ML estimates for possibly hypothetical materials.

formula & symmetry & theory & remark & result \\
\hline
In0.3125Ga0.6875As0.3125Sb0.6875/In0.1875Al0.125Ga0.6875Sb interface, (001) orientation, at the in-plane lattice constant of AlSb & - & ML-HSE06 + spin-orbit coupling & this method failed a lab check & conduction band offset of In0.1875Al0.125Ga0.6875Sb with respect to In0.3125Ga0.6875As0.3125Sb0.6875 0.45 eV \\
monoclinic La6 N2 P3 Sb1 & C2/m & ML-r²SCAN+rVV10 & - & predicted bandgap energy 0.00 eV \\